ML estimates for materials that may not exist (not first-principles results).

[ML-r2SCAN] Sc3PdAu2 [P4/mmm, No. 123]: 66 component of the elastic stiffness tensor in Voigt notation = 48.3 GPa
[ML-r2SCAN] Mn3Ba [Pmmm, No. 47]: B/G ratio = 1.67
[ML-r2SCAN+rVV10 shifted to the HSE06 gap] K3NbTeS3 [Pnma, No. 62]: n_c(589 nm) = 2.39
[ML-r2SCAN] YPdAg [P-62m, No. 189]: imaginary part of the dielectric constant due to interband transitions at 1.25 eV = 22.8
[ML-r2SCAN] CrCo2As [Pm-3n, No. 223]: largest magnetic moment from the spin density integrated over an atomic sphere = 2.46 Bohr magnetons
[ML-r2SCAN] NiMoB [F-43m, No. 216]: imaginary permittivity ε″ at 633 nm = 29.8
[ML-r2SCAN with HSE06 band edges] MgZnSe2 [P-4m2, No. 115], Mg_i defect, in the growth that favours it most (remark: further charges may be stable): formation energy in the +2 charge state with the Fermi level at the valence band maximum = -1.58 eV
[ML-r2SCAN+U and HSE06] ZnP2O6 (zinc metaphosphate) [P21, No. 4]: refr. index = 1.571
[ML-HSE06] K4HfSiHgO7 [P1]: predicted minimum vertical band gap in the presence of SOC = 3.94 eV
[ML-r2SCAN+rVV10] Ba3InBiS6 [P63/mmc, No. 194], at 300 K: phonon thermal diffusivity D_ph = 0.82 mm²/s
[ML-r2SCAN+rVV10] baddeleyite-type ZrO2 (−111) covered by Sb (0001): vertical distance across the interface = 2.32 Å
[ML-r2SCAN+rVV10 shifted to the HSE06 gap] SiBr2N2O12 [Cm, No. 8]: Abbe number (ν_d) = 28.7
[ML-r2SCAN+rVV10 and r2SCAN] Mg3Ag2S4 [C2/m]: polaron binding energy E_pol (electron) = 38 meV
[ML-r2SCAN] AuMgIn2 [P63/mmc, No. 194]: plasmonic quality factor −ε_1/ε_2 at 633 nm = 0.56
[ML-r2SCAN] Cr3As [Pm-3n, No. 223]: σ_abs/V for a small spherical nanoparticle in water at λ = 400–700 nm = 9.8 μm²/μm³
[ML-r2SCAN] HfMg2ZrSi4O14 [P-4, No. 81], at 300 K: heat-capacity-weighted anharmonic phonon linewidth as a percentage of frequency = 1.94